Rough figures, taken from calculations and perturbed at random

1. β-Ga2O3, Al in place of one Ga atom paired with substitutional F on the O sublattice: approximate HSE06 binding energy in the neutral charge state 0.21 eV
2. monoclinic HfO2, H_i defect paired with substitutional Zr on the Hf site at nearest-neighbour distance: approximate HSE06 binding energy for E_F pinned at the host's own trapped hole's level -0.05 eV